Output of a DFT surrogate for real and hypothetical materials (not calculations).

Calculations on RbBe₂(BO₃)F₂ (R3̄c, #167) with ML-DFT (r2SCAN) yield an electron effective mass m* of 0.56 m_e.

Calculations on Rh₂Ni₂Ga (011) (Immm, #71) with ML-DFT (r2SCAN) yield a vacuum work function of 4.68 eV.

Calculations on Ba₃NiRu₂O₉ (R32, #155) with ML-DFT (r2SCAN) yield an electron effective mass m* of 10.3 m_e.

With ML-r2SCAN with HSE06's shift, we obtain for amorphous Si69Ni18Mg13 oxide (remark: a learned potential made the glass; this method failed a lab check) a predicted Tauc bandgap Eg of 5.31 eV.

Calculations on Rb₄MnBr₆ (R3̄c, #167) with ML-r2SCAN+U+rVV10 yield an effective mass (holes) of 11.2 m_e.

Calculations on Nb₃Hf on an a-Al₂O₃ substrate with ML-DFT (r2SCAN) (remark: a learned potential made the glass) yield a rigid work of separation of 3.20 J m-2.

Calculations on Sc6TiNbBi4Sb4 (R3m) with ML-DFT (r2SCAN) yield an electron-phonon resistivity at 300 K of 68 μΩ·cm.

With ML-RPBE, we obtain for EuCo₂As₂ (100) (P4/nmm, #129) a RPBE adsorption energy of N of 0.05 eV.